Formula  Theory  Mass per unit volume [g/cm³]
amorphous As21Se56Te23  an ML model of a learned potential  4.65